Estimates for ideal, clean interfaces

ML-r²SCAN+rVV10 predicts that Pnma GeSe(001) on Fm-3m BaF2(111) has an interfacial work of separation of 0.19 J/m². ML-r²SCAN+rVV10 predicts that a film of body-centered cubic Nb(111) on body-centered cubic W(110) has an interfacial work of separation of 5.08 J/m². ML-r²SCAN+rVV10 predicts that a film of trigonal InSiTe₃(0001) on trigonal Li₂CeP₂(0001) has an interfacial work of separation of 0.51 J/m². ML-r²SCAN+rVV10 predicts that a film of cubic TiW(100) [bcc (100)] on WC-type ZrTe(11-20) has an interfacial work of separation of 2.37 J/m². ML-r²SCAN+rVV10 gives a film of fcc Cu(100) on tetragonal CrO₂(100) an interfacial work of separation of 1.84 J/m². ML-r²SCAN+rVV10 gives Sb(0001) on AlF3(01−12) (rhombohedral trifluoride structure) (remark: this method failed a lab check: a work of adhesion's change between two substrates) an interfacial work of separation of 0.23 J/m². ML-r²SCAN+rVV10 predicts that a film of cubic Laves phase MgCu₂(110) on rhombohedral Ba₂NF(0001) (remark: this method failed a lab check: work of separation) has an interfacial work of separation of 1.02 J/m². ML-r²SCAN+rVV10 gives a film of tetragonal ZrAl₃(001) on orthorhombic RuAs₂(101) (remark: this method failed a lab check: work of separation) an interfacial work of separation of 2.8 J/m². ML-r²SCAN+rVV10 gives a film of cubic HfN(100) on CuAu-type NbIr(101) an interfacial work of separation of 3.06 J/m². ML-r²SCAN+rVV10 gives a film of Ba(110) on TaN(11−20) (ε-TaN structure) (remark: this method has passed no lab check, and failed one on pairs that react) an interfacial work of separation of 1.99 J/m². ML-r²SCAN+rVV10 gives a film of cubic ZnTe(110) on tetragonal PrOI(001) an interfacial work of separation of 0.19 J/m². ML-r²SCAN+rVV10 predicts that P6/mmm MgB2(10-11) on Im-3m Na(110) has an interfacial work of separation of 1.07 J/m². ML-r²SCAN+rVV10 gives a film of tetragonal Sn(101) on hexagonal MgTe(10-10) (remark: this method failed a lab check: work of separation) an interfacial work of separation of 0.47 J/m². ML-r²SCAN+rVV10 predicts that I4/mmm ZrAl3(101) on F-43m BeTe(110) (remark: this method failed a lab check: work of separation) has an interfacial work of separation of 1.06 J/m². ML-r²SCAN+rVV10 gives P42/mnm MgF2(110) on Fm-3m Li3Sb(110) an interfacial work of separation of 1.1 J/m². ML-r²SCAN+rVV10 predicts that a film of orthorhombic NiSi(001) on monoclinic Ni₅Ge₃(110) has an interfacial work of separation of 3.55 J/m².